Surrogate-model predictions

compound	symmetry	system	functional	remark	result
wurtzite BeO	-	complex of Ga on the O sublattice and substitutional Sc on the Be site at nearest-neighbour separation	ML-estimated HSE06	shallow levels aren't counted	thermodynamic +4/+3 level above the valence band 1.84 eV
monoclinic HfO2	P21/c	Ti_Hf-Co_i complex	ML-HSE06	-	pair binding energy (Ti_Hf(0) + Co_i(+1) → Ti_Hf–Co_i(+1)) 0.37 eV
ZnTe	F-43m	interstitial silicon diffusion, zinc-blende, charge 0	estimated HSE06	-	migration barrier 0.54 eV
β-Ga2O3	-	interstitial Ni atom paired with an interstitial Ni atom at nearest-neighbour distance	ML-predicted HSE06	shallow levels aren't counted	transition level above valence band (+3/+2) 1.9 eV
β-Si3N4	-	complex of Ta substituting for Si and the Ti_Si substitutional defect at nearest-neighbour separation	ML-HSE06	-	neutral complex dissociation energy 1.28 eV
rhombohedral YOF	-	Ar on interstitial sites in charge state 0	estimated r2SCAN	-	migration barrier 1.22 eV
SiGe	F-43m	Ni(i) with charge 0, ordered zinc-blende	ML-r2SCAN	-	kinetic barrier to long-range diffusion 0.51 eV
rock-salt MgO	-	B on Mg's site next to interstitial Cl	ML-HSE06	-	binding energy at E_F = the conduction band's bottom 1.93 eV
fluorite CaF2	-	Be at an interstitial site and interstitial Cu side by side	estimated HSE06	-	association energy for Be_i(0) + Cu_i(-1) → Be_i–Cu_i(-1) 0.47 eV
Hf0.5Zr0.5O2 in hafnia's polar orthorhombic form, with Hf and Zr in alternate (001) planes	-	Ag on Hf's site next to Ti on Hf's site	estimated HSE06	shallow levels aren't counted	transition level below conduction band (-2/-3) 3.79 eV
3C-SiC	F-43m	nearest-neighbor pair of a Li atom at an interstitial site and Mg substituting for C	estimated HSE06	-	pair binding energy for a Fermi level at mid-gap 1.15 eV
rutile GeO2	-	As_Ge-Cl_O pair	ML-estimated HSE06	shallow levels aren't counted	energy of the +2/0 transition above the valence band top 2.87 eV
wurtzite GaN	P63mc	1NN complex of one Fe atom in an interstitial position with a single Li interstitial	estimated HSE06	-	charge-conserving binding energy for Fe_i(0) + Li_i(+1) → Fe_i–Li_i(+1) 0.25 eV
wurtzite AlN	P63mc	nearest-neighbour pair of the I_N substitutional defect and one H atom in an interstitial position	ML-HSE06	shallow levels aren't counted	+3/+1 thermodynamic level below the CBM 3.64 eV
Ru	P63/mmc	carbon migration by the vacancy mechanism, hcp, on Ru's site, paired with a vacancy of Ru	surrogate r2SCAN	-	hopping barrier for long-range diffusion 1.6 eV
ZrSiO4	I41/amd	Cd on the Si sublattice directly beside an interstitial Cl atom	ML-estimated HSE06	shallow levels aren't counted	transition level for +2/+1 relative to the VBM 0.23 eV